# A fitted model's guesses for real and hypothetical materials

We ran ML-r²SCAN on B in Ti at 600 K and found that its ΔG_seg at grain boundaries is -0.38 eV.

We ran ML-RPBE on the MnPd₄V₃ (011̄5) surface in R3̄m, rhombohedral and found that its ΔE_H (RPBE) is -0.50 eV.